Properties predicted by machine learning for known or invented materials (not simulated directly).

ML-r2SCAN+rVV10 gives monolayer ZrNCl contacted by ZrSiS a rigid work of separation of 0.24 J m-2.
ML-r2SCAN meta-GGA predicts that Sr2CuAg4Zn3 (P-4m2) has a plasma frequency of 5.31 eV.
ML-r2SCAN meta-GGA predicts that amorphous Cu71La17Ni12 (remark: a learned potential made the glass; the modulus is about 15% above a fully relaxed glass's) has a Young's modulus (Y) of 63 GPa.
an ML model of the study of a defect (r2SCAN, against HSE06's band edges) predicts that a H_i center in BiSbTe3 (P2_1/m) (remark: further charges may be stable) has a formation energy of the defect with the Fermi level at mid-gap, under growth conditions that favour it of 1.41 eV.
ML-r2SCAN meta-GGA gives InCO(AsO4) (C2/c) an average electron effective mass of 0.69 m_e.
ML-r2SCAN meta-GGA gives Ce6Mg23Sc4Nb2Ge5 (Fm-3m) a compression modulus of 51.2 GPa.
ML-r2SCAN meta-GGA predicts that NaLiV4I6O26 (P2_1) has an average electron effective mass of 8.3 m_e.
ML-r2SCAN meta-GGA gives a dilute Ti solute in Al (I-43m) a ΔH_sol (elemental solute reference) of -1.04 eV.
ML-r2SCAN meta-GGA gives Y2Ga2Sb6S15 (P2/m) a compression modulus of 23.6 GPa.
ML-r2SCAN+rVV10 predicts that the Mn3Te4 bilayer (remark: this method failed a lab check) has an ideal work of separation of 0.505 J m-2.
ML-r2SCAN meta-GGA predicts that a CrB contact on N-terminated diamond(001) has an interfacial energy of 3.91 J m-2.
ML-r2SCAN+rVV10 gives amorphous Sb36Zn23Te41 (remark: a learned potential made the glass) a formation energy per atom of -0.11 eV per atom.
ML-r2SCAN+U+rVV10 gives FrTl2Mn3Cl9 (R-3m) a hole effective mass m_h* of 5.3 m_e.
ML-r2SCAN with hybrid band edges gives amorphous Hf0.6Zr0.4O2 on monolayer MoSe2 (remark: a learned potential made the glass; this method failed a lab check) a CBO (Hf0.6Zr0.4O2 minus MoSe2) of 1.68 eV.
ML-HSE06 hybrid DFT predicts that BaScTe2F (P4/mmm) has an ε_∞ of 7.09.
ML-r2SCAN meta-GGA gives amorphous Sn0.59In0.31Zr0.05Zn0.05O1.795 (remark: a learned potential made the glass) a static relative permittivity of 15.5.
ML-r2SCAN+rVV10 predicts that NaGaOS (C2/c) has a formation energy of -1.62 eV per atom.
ML-r2SCAN+rVV10 gives V2Ge3S (Pmma) a compression modulus of 127 GPa.
ML-r2SCAN, from the Fermi surface predicts that LaSc3Bi4Rh4 (P312) has a mean free-carrier plasma frequency ω_pl of 2.16 eV.
ML-HSE06 with spin–orbit coupling predicts that the In0.4375Al0.5625As0.625Sb0.375–In0.5Al0.5As0.5Sb0.5 heterointerface, pseudomorphic on GaSb(001) (remark: this method failed a lab check) has an E_v(In0.4375Al0.5625As0.625Sb0.375) - E_v(In0.5Al0.5As0.5Sb0.5) of -0.03 eV.
ML-r2SCAN meta-GGA predicts that a dilute Gd solute in Zr (P6_3/mmc) has a ΔH_sol (elemental solute reference) of 0.45 eV.
ML-r2SCAN meta-GGA gives crystalline W3Pd/a-HfO2 (remark: a learned potential made the glass) an unrelaxed work of adhesion of 2.81 J m-2.
ML-r2SCAN meta-GGA gives EuIn3(BO3)4 (R3m) (at 300 K) an isotope-pure lattice thermal conductivity (LTC) of 3.7 W/(m·K).
ML-HSE06 hybrid DFT predicts that PrYCl3 (Pbam) (remark: 4f levels left out) has an estimated energy gap of 1.10 eV.
ML-HSE06 hybrid DFT gives LaAgSnTe3 (R3m) an estimated energy gap of 1.49 eV.
ML-r2SCAN+rVV10 with HSE06 band edges gives Si on Ga's site in GaAlSb2 (P-4m2) (in the growth that favours it most) (remark: further charges may be stable) a formation energy ΔE_f with the Fermi level at the center of the bandgap of 0.74 eV.
ML-RPBE gives a (111)-oriented surface of Y2ScAgO (P4/mmm) an adsorption energy of atomic chlorine at the GGA-RPBE level of -2.92 eV.
ML-r2SCAN+rVV10 predicts that the Y2Si2O7(110) (thortveitite structure)–Pb(001) interface (remark: this method failed a lab check) has a work of separation W_sep of 0.42 J m-2.
ML-r2SCAN meta-GGA gives the (10-11) surface of Zr3Ti2Si3 (P63/mcm) an electron work function of 3.39 eV.
ML-r2SCAN meta-GGA predicts that a (10-10)-oriented surface of Zr5Re7SN14 (P31m) has an electron work function of 4.13 eV.
ML-r2SCAN+rVV10 predicts that amorphous S49Te11Zr40 (remark: a learned potential made the glass) has a mass density of 4.91 g/cm³.
ML-r2SCAN with HSE06 band edges predicts that an Y contact on AlN(000-1) (remark: this method failed a lab check) has a Schottky barrier to the conduction band of 1.98 eV.